| Formula | Method | Remark | Φm,eff [eV] |
|---|---|---|---|
| Au3La on amorphous Al2O3 | ML-DFT (r2SCAN) | a learned potential made the glass; this method failed a lab check | 3.77 |
| crystalline W3HfC4 deposited on Al2O3 | ML-DFT (r2SCAN) | a learned potential made the glass; this method failed a lab check | 3.96 |
| PdTa on amorphous HfSiO4 | ML-DFT (r2SCAN) | a learned potential made the glass; this method failed a lab check | 4.40 |
| crystalline Mn3Ir on amorphous HfSiO4 with 4.5 O/nm² between them | ML-DFT (r2SCAN) | a learned potential made the glass; this method failed a lab check | 5.14 |
| crystalline Nb3Pt on amorphous ZrO2 | ML-DFT (r2SCAN) | a learned potential made the glass; this method failed a lab check | 3.81 |
| crystalline IrNi deposited on HfO2, with 4.5 interfacial O atoms per nm² | ML-DFT (r2SCAN) | a learned potential made the glass; this method failed a lab check | 5.45 |
| crystalline HfNbC2 deposited on HfSiO4 | ML-DFT (r2SCAN) | a learned potential made the glass; this method failed a lab check | 4.27 |
| Pt3Nb deposited on ZrO2, with 4.5 interfacial O atoms per nm² | ML-DFT (r2SCAN) | a learned potential made the glass; this method failed a lab check | 5.00 |
| GaPd on amorphous SiO2 | ML-DFT (r2SCAN) | a learned potential made the glass; this method failed a lab check | 4.31 |
| Co3Y deposited on HfO2, with 4.5 interfacial O atoms per nm² | ML-DFT (r2SCAN) | a learned potential made the glass; this method failed a lab check | 3.74 |
| Ni3Sc on amorphous Al2O3 | ML-DFT (r2SCAN) | a learned potential made the glass; this method failed a lab check | 3.97 |
| ScNb deposited on Al2O3, with 4.5 interfacial O atoms per nm² | ML-DFT (r2SCAN) | a learned potential made the glass; this method failed a lab check | 3.40 |
| Mn on amorphous HfO2 with 2 O/nm² between them | ML-DFT (r2SCAN) | a learned potential made the glass; this method failed a lab check | 4.19 |
| largely disordered La deposited on ZrO2 | ML-DFT (r2SCAN) | a learned potential made the glass; this method failed a lab check | 3.56 |
| Ru3Sr deposited on ZrO2 | ML-DFT (r2SCAN) | a learned potential made the glass; this method failed a lab check | 3.56 |
| Cr3Zn on amorphous Al2O3 | ML-DFT (r2SCAN) | a learned potential made the glass; this method failed a lab check | 4.00 |
| crystalline V3Zr deposited on Al2O3, with 7 interfacial O atoms per nm² | ML-DFT (r2SCAN) | a learned potential made the glass; this method failed a lab check | 3.50 |
| CaZr deposited on HfO2 | ML-DFT (r2SCAN) | a learned potential made the glass; this method failed a lab check | 3.26 |
| largely disordered PtHf deposited on HfO2, with 4.5 interfacial O atoms per nm² | ML-DFT (r2SCAN) | a learned potential made the glass; this method failed a lab check | 3.77 |
| TaTi deposited on HfO2, with 7 interfacial O atoms per nm² | ML-DFT (r2SCAN) | a learned potential made the glass; this method failed a lab check | 3.71 |
| crystalline Os3Ru deposited on Al2O3 | ML-DFT (r2SCAN) | a learned potential made the glass; this method failed a lab check | 4.93 |
| crystalline BeZrN2 deposited on Al2O3 | ML-DFT (r2SCAN) | a learned potential made the glass; this method failed a lab check | 3.86 |
| AuCa deposited on ZrO2 | ML-DFT (r2SCAN) | a learned potential made the glass; this method failed a lab check | 3.57 |
| largely disordered PtY deposited on Al2O3, with 7 interfacial O atoms per nm² | ML-DFT (r2SCAN) | a learned potential made the glass; this method failed a lab check | 3.81 |